Rough figures, taken from calculations and perturbed at random

1. alpha-Al2O3 (space group R-3c), Hf on Al's site next to Si on Al's site: approximate HSE06 E(0/2+) - E_VBM 5.73 eV
2. alpha-quartz SiO2 (space group P3221), As on Si's site next to interstitial F: approximate HSE06 E(0/+) - E_VBM -0.08 eV